Compound	Symmetry	Functional	Total (electronic + ionic) dielectric constant
FeCs2F4	I4/mmm	ML-r2SCAN+U and HSE06	7.3
Ca2OCl2	R-3m	ML-HSE06	7.4